Estimated by a model fitted to DFT

Q: What does estimated HSE06 give for the Cu_i defect directly beside one F atom in place of a host O atom in monoclinic HfO2 (P21/c) (remark: shallow levels aren't counted)?
A: The (+3/+2) level measured from the valence band maximum is 2.07 eV.

Task: estimate the surrogate HSE06 result for Ba on Zr's site next to In on Zr's site in monoclinic ZrO2 (P21/c) (remark: shallow levels aren't counted).
Answer: 0/-1 thermodynamic level (from VBM) 0.83 eV